Note: every value here is a machine-learned estimate of the named method's result; none was calculated or measured. Some random noise has been added.

The table lists the ML-predicted DFT-r2SCAN interfacial dopant segregation energy for an extra molybdenum atom between lattice sites at the interface of Si(110) with an overlayer of Cu (remark: an idealized interface) as -1.61 eV.
Evaluating the segregation energy per atom (most stable interface position minus a position inside the semiconductor) for interstitial cobalt at the Si(110) face beneath a layer of Ca5Ge3 (remark: an idealized interface) with ML-predicted DFT-r2SCAN gives -2.14 eV.
In the ML-predicted DFT-r2SCAN description of one molybdenum atom in an interstitial position at the boundary between Ge(111) and a film of TaGe2 (CrSi2 type) (remark: an idealized interface), the interfacial dopant segregation energy is -4.0 eV.
Density functional theory with ML-predicted DFT-r2SCAN puts the bulk-to-interface segregation energy for one cobalt atom in an interstitial position at the interface that Ge(100) forms with CoSi2 (remark: an idealized interface) at -3.3 eV.
The ML-predicted DFT-r2SCAN bulk-to-interface segregation energy for indium on the Ge sublattice at the plane of contact between NbO (relaxed from COD 1010410) and Ge(111) (remark: an idealized interface) is about -2.03 eV.
Result for molybdenum at an interstitial site at the Y (hcp)/Ge(100) interface (remark: an idealized interface), ML-predicted DFT-r2SCAN level, segregation energy (best interface site versus semiconductor bulk, negative values favour pile-up): -2.99 eV.
In the ML-predicted DFT-r2SCAN description of the Cl_i defect where Be (hcp) meets Ge(111) (remark: an idealized interface), the best-site segregation energy is 0.00 eV.
Evaluating the segregation energy (dopant energy at the best interface site minus that inside the semiconductor) for an interface between Y (hcp) and SiGe(100) containing an interstitial silver atom (remark: an idealized interface) with ML-predicted DFT-r2SCAN gives -2.9 eV.
Applied to the Y5Sn3/Si(100) interface with an extra chromium atom between lattice sites (remark: an idealized interface), ML-predicted DFT-r2SCAN gives the interface segregation energy as -1.86 eV.
This section concerns boron on a host lattice site at the boundary between Si(110) and a film of Nb3Rh (remark: an idealized interface), whose bulk-to-interface segregation energy in ML-predicted DFT-r2SCAN is about -1.0 eV.
Density functional theory with ML-predicted DFT-r2SCAN puts the interfacial segregation energy for beryllium substituting for Si in the interfacial region of HfMo2/Si(100) (remark: an idealized interface) at -2.0 eV.
ML-predicted DFT-r2SCAN segregation energy (energy change on moving the dopant from inside the semiconductor to its most stable interface site) for sulfur on a host lattice site at the interface of NiGe on SiGe(100) (remark: an idealized interface): -2.14 eV.
If you need the segregation energy (final minus initial energy as the dopant leaves the semiconductor interior for the best interface site) for a single cobalt interstitial at the boundary between SiGe(100) and a film of VGe2 (remark: an idealized interface), ML-predicted DFT-r2SCAN gives about -2.0 eV.
Modelling the hydrogen interstitial at the plane of contact between amorphous Y0.8Sr0.2O1.4 and Si(100) (remark: an idealized interface; a learned potential made the glass) with ML-predicted DFT-r2SCAN, one finds that the best-site segregation energy is -0.47 eV.
The interface segregation energy (referenced to the dopant inside the semiconductor, negative if the best interface site attracts it) for CoSi on Si(111) with the sulfur interstitial at the interface (remark: an idealized interface), according to ML-predicted DFT-r2SCAN, is about -2.57 eV.
Using ML-predicted DFT-r2SCAN, we find that the bulk-to-interface segregation energy for a single titanium interstitial at the interface of Si(100) with an overlayer of La3In (remark: an idealized interface) is -1.23 eV.
ML-predicted DFT-r2SCAN best-site segregation energy for the Fe_i defect placed at the YGe-on-Si(110) interface (remark: an idealized interface): about -3.0 eV.
The ML-predicted DFT-r2SCAN prediction for the segregation energy (energy change on moving the dopant from inside the semiconductor to its most stable interface site) of boron substituting for Si located at the Si(100)/TiB boundary (remark: an idealized interface) is about -1.0 eV.
